Every entry in this file is a machine-learned estimate of what the listed functional would return, not a calculated or measured result. Some random noise has been added.

The entry for W5Si3 on Si(111) with one Sc atom in an interstitial position at the interface (remark: an idealized interface) records the surrogate r2SCAN dopant segregation energy (positive if the dopant prefers the semiconductor interior to every interface site) as -2.26 eV.
Based on surrogate r2SCAN, the segregation energy (best interface site versus semiconductor bulk, negative values favour pile-up) for Sb on a host lattice site at the junction of Ni3Sn4 (relaxed from COD 2106093) and Si(111) (remark: an idealized interface) is estimated at -1.09 eV.
Method: surrogate r2SCAN; property: segregation energy; structure: an interface between Y3Si5 (AlB2 type with ordered vacancies) and Ge(111) containing the Ga-on-Ge substitution (remark: an idealized interface); value: -0.32 eV.
For a pair of adjacent defects in monolayer WSe2 comprising one B atom in place of a host W atom and a vacant W site (remark: all defects neutral), the surrogate HSE06 defect-defect binding energy is 1.1 eV.
With surrogate r2SCAN, the segregation energy (final minus initial energy as the dopant leaves the semiconductor interior for the best interface site) for an interstitial Cl atom located at the Si(001)/PtZn boundary (remark: an idealized interface) is about -3.2 eV.
The predicted defect-defect binding energy for the nearest-neighbour pair of interstitial F and the F interstitial in In2O3 (remark: all defects neutral), using surrogate HSE06, is 0.7 eV.
Next is Si3N4(10-10) (β-silicon nitride structure) covered first with Zr impurities at 6.8e14 cm⁻² and then with Al(111) (remark: not checked against measurements), where surrogate r2SCAN puts the work of adhesion (energy per area to part the interface into relaxed surfaces, leaving the impurity where the energy is lower) at 3.0 J/m2.
For a system consisting of interstitial Co and an extra H atom between lattice sites on neighbouring sites in TiO2 (I41/amd), the surrogate HSE06 pairing energy (isolated neutral defects minus neutral pair, positive if bound) is 0.6 eV.
Q: What is the surrogate r2SCAN segregation energy per dopant atom for P at a site normally held by Ge at an interface site in the Lu3Si5/Ge(111) stack (remark: an idealized interface)? A: about -1.96 eV.
Evaluating the incremental interstitial binding energy for silicon containing the Fe_i defect attached to a dopant-vacancy complex of composition Se3V (remark: all defects neutral) with surrogate HSE06 gives 1.4 eV.
The relaxed separation work for the interface between TiN(001) and FeB-type HfSi(111) containing Cl at an areal density of 11.4 nm^-2 (remark: not checked against measurements), according to surrogate r2SCAN, is 0.6 J/m2.
The surrogate HSE06 functional places the neutral binding energy (referenced to the two isolated neutral defects, positive if pairing is favoured) for SiGe, ordered as zinc blende (the real alloy is random) with substitutional As on the Si site sitting right next to Ru substituting for Ge at about 1.2 eV.
For one Na atom in place of a host Si atom in the first coordination shell of Ni at a site normally held by Ge in SiGe, ordered as zinc blende (the real alloy is random), the defect binding energy (pair and separate parts all uncharged, positive means bound) expected from surrogate HSE06 is 1.5 eV.
The surrogate r2SCAN value of the interface segregation energy (referenced to the dopant inside the semiconductor, negative if the best interface site attracts it) for Mo at an interstitial site at the SiGe(110) face beneath a layer of TiSi (remark: an idealized interface) is about -3.04 eV.
[surrogate HSE06] The pair binding strength (energy by which the neutral pair lies below its separate neutral constituents) for Si with N at a site normally held by Si sitting right next to the Fe_i defect is 1.9 eV.
Property: defect-defect binding energy; system: substitutional Ca on the Hf site and the S_O substitutional defect side by side in monoclinic HfO2 (remark: all defects neutral); surrogate HSE06 value: 0.7 eV.
The surrogate HSE06 data give the binding energy for the Ag interstitial adjacent to a single Ti interstitial in germanium (remark: all defects neutral) as 0.7 eV.
The neutral complex binding energy for the nearest-neighbour configuration of the Cu_Ge substitutional defect and Re on the Ge sublattice in germanium, according to surrogate HSE06, is 0.0 eV.
